Properties predicted by machine learning (not simulated directly)

Calculations on Lu2PtO5 (space group Cmcm, no. 63) with ML-DD-r²SCANH with spin-orbit coupling yield an Eg^dir − Eg (DD-r2SCANH) of 0.07 eV.
Calculations on Zn2GaNbN4 (space group I-42m) with ML-DD-r²SCANH with spin-orbit coupling yield an Eg^dir − Eg (DD-r2SCANH) of 0.28 eV.
Calculations on Rb2BiAcF8 (space group Cc, no. 9) with ML-DD-r²SCANH with spin-orbit coupling yield an Eg^dir − Eg (DD-r2SCANH) of 0.06 eV.
Calculations on Ba3As2O6 (space group P-1, no. 2) with ML-DD-r²SCANH with spin-orbit coupling yield an Eg^dir − Eg (DD-r2SCANH) of 0.04 eV.
Calculations on NaTiInSiO6 (space group F-43m, no. 216) with ML-DD-r²SCANH with spin-orbit coupling yield an Eg^dir − Eg (DD-r2SCANH) of 0.03 eV.
With ML-DD-r²SCANH with spin-orbit coupling, we obtain for Rb4SCl2 (space group I41/amd) an Eg^dir − Eg (DD-r2SCANH) of 0.02 eV.
With ML-DD-r²SCANH, we obtain for dysprosium oxysulfide (space group P6_3/mmc, no. 194) (remark: 4f levels left out) an Eg^dir − Eg (DD-r2SCANH) of 0.18 eV.
Calculations on Zn3BeSe4 (space group I-42m, no. 121) with ML-DD-r²SCANH with spin-orbit coupling yield an Eg^dir − Eg (DD-r2SCANH) of 0.00 eV.
Calculations on TlCaPO4 (space group P31c) with ML-DD-r²SCANH yield an Eg^dir − Eg (DD-r2SCANH) of 0.06 eV.
With ML-DD-r²SCANH, we obtain for C8H14O5 (space group P2_1, no. 4) an Eg^dir − Eg (DD-r2SCANH) of 0.03 eV.
With ML-DD-r²SCANH with spin-orbit coupling, we obtain for In2TeS2 (space group Cc, no. 9) an Eg^dir − Eg (DD-r2SCANH) of 0.00 eV.
Calculations on UBi2W2O12 (space group C2) with ML-DD-r²SCANH with spin-orbit coupling yield an Eg^dir − Eg (DD-r2SCANH) of 0.07 eV.
Calculations on lithium bichromate (space group C2/c, no. 15) with ML-DD-r²SCANH yield an Eg^dir − Eg (DD-r2SCANH) of 0.02 eV.
Calculations on YCuTe2O8 (space group P2/c) with ML-DD-r²SCANH with spin-orbit coupling yield an Eg^dir − Eg (DD-r2SCANH) of 0.07 eV.
With ML-DD-r²SCANH with spin-orbit coupling, we obtain for La3MoSi6O18 (space group Pnma, no. 62) an Eg^dir − Eg (DD-r2SCANH) of 0.01 eV.
With ML-DD-r²SCANH with spin-orbit coupling, we obtain for Al5In2Ga5P12 (space group Ima2, no. 46) an Eg^dir − Eg (DD-r2SCANH) of 0.04 eV.